| Compound | Space group | Case | Method | Remark | Result |
|---|---|---|---|---|---|
| Pm-3m Ni3Ge(100) on Fm-3m Li2Te(110), fit 3 | - | - | ML-r2SCAN+rVV10 with HSE06 band edges | this method failed a lab check | electron barrier 0.96 eV |
| Ti-terminated tetragonal perovskite-structured PbTiO3(100) with a TiN(001) overlayer | - | - | ML-r2SCAN+rVV10 with HSE06 band edges | - | electron barrier 0.34 eV |
| tetragonal Al4Pd5Sc | P4/mmm, tetragonal | - | ML-r²SCAN | - | resistivity at 300 K 13.1 μΩ cm |
| orthorhombic Zn2CdS3 | Fdd2, orthorhombic | S_Cd, at the defect's most favorable μ limit | ML-r2SCAN with HSE06 band edges | further charges may be stable | formation energy with Fermi level in mid gap 2.11 eV |